Estimated by a model fitted to DFT

ML-estimated HSE06 gives the As_C-F_Si complex in 4H-SiC a binding energy (attraction positive) for As_C(+1) + F_Si(-3) → As_C–F_Si(-2) of 3.59 eV.
ML-HSE06 predicts that Ta occupying one Hf site as a nearest neighbour of one Ti atom in place of a host Hf atom in o-HfO2 [Pca21] has a pair binding energy at total charge +1 of 0.15 eV.
ML-estimated HSE06 gives the 1NN complex of F occupying one Ge site with an extra Cl atom between lattice sites in diamond-cubic Ge [Fd-3m] (remark: shallow levels aren't counted) a transition level for 0/-1 relative to the VBM of 0.72 eV.
ML-estimated HSE06 gives the nearest-neighbour pair of one Re atom in place of a host Mo atom and substitutional As on the S site in 2H-MoS2 [P63/mmc] a Fermi-level-dependent binding energy at the valence band's top of 0.36 eV.